ML estimates for possibly hypothetical materials (not simulated directly):

Crystal  Symmetry  Functional  Energy of the lowest plasmon mode [eV]
orthorhombic LaPt2Tl5  Immm  ML-r2SCAN  11
Sr3Cu2Al9  I4/mmm  ML-r2SCAN  13
orthorhombic Mg4GaSn3  Pmm2  ML-r2SCAN  13
hexagonal Y2Pt4Ge3Sn  P63/mmc  ML-r2SCAN  16
monoclinic Ba6PtAu  C2/m  ML-r2SCAN+rVV10  6
monoclinic Hf2NiGe2  C2/m  ML-r2SCAN  19
rhombohedral La8As4P3S  R-3m  ML-r2SCAN+rVV10  1
monoclinic Y4Sc6BiAs2Se7  P2/m  ML-r2SCAN+rVV10  18
monoclinic Sc3Bi4Al2  C2/m  ML-r2SCAN  15
Gd5Fe3  P4/ncc  ML-r2SCAN  12
cubic Li16Ba6Pd7  Fm-3m  ML-r2SCAN  7
triclinic CoRh3Bi8  P1  ML-r2SCAN+rVV10  16
tetragonal Ge3As6P8Ru6F6  P4/mmm  ML-r2SCAN+rVV10  19
orthorhombic La6Ga2Si  Immm  ML-r2SCAN  12
La8NiCu2  C2/m  ML-r2SCAN  11
orthorhombic Ta2Co3B2  Cmmm  ML-r2SCAN  22
trigonal PbAsTeO6  P312  ML-r2SCAN  1
orthorhombic LaMg4Ag  Pmma  ML-r2SCAN  10
TaTi2CrCu2Pd2  P-4m2  ML-r2SCAN  13
BaRhGa4  Pmma  ML-r2SCAN  12
Rh4AgS2  R3  ML-r2SCAN  20
tetragonal YIrZrSb2  I-4m2  ML-r2SCAN  16
monoclinic Zn10Co28Ni7W4  C2  ML-r2SCAN  16
Zr4SiC2  P63/mmc  ML-r2SCAN  18
monoclinic Pd2CuGa8  C2/m  ML-r2SCAN  15
tetragonal Sc3Ru2Au  P4/mmm  ML-r2SCAN  12
orthorhombic SiHfRu  Amm2  ML-r2SCAN  20
trigonal ordered CoGa1.75Al0.25  P-3m1  ML-r2SCAN  16
rhombohedral Sr6Y9In5Co24Ir  R3m  ML-r2SCAN  12
SnAgGa3  P21/m  ML-r2SCAN  13
hexagonal YCuIn  P-62m  ML-r2SCAN  13
monoclinic Cu3In2SnSe6  C2/m  ML-r2SCAN  17